Estimated by a model fitted to DFT

{"compound": "monoclinic HfO2", "space_group": "P2_1/c, no. 14", "system": "Be in an interstitial position paired with Sn incorporated on the Hf sublattice", "method": "estimated HSE", "complex binding energy (> 0 is attractive) for neutral pair from neutral constituents [eV]": 1.25}